A fitted model's guesses (not simulated directly)

Ba0.5Ca0.5TiO3/SrTiO3 on LaAl0.5In0.5O3(001); an ML model of a dielectric-dependent hybrid + SOC (remark: this method failed a lab check); electron barrier from Ba0.5Ca0.5TiO3 into SrTiO3: 0.10 eV
Be13Hf4Y(10-12) (space group P63/mmc); ML-DFT (r2SCAN); work function φ: 3.73 eV
CuHgPo2(10-17) (space group R-3m); ML-r²SCAN+rVV10; work function φ: 4.64 eV
LaOSbZn (space group P4/nmm); ML-r²SCANh; static ε_r: 23.9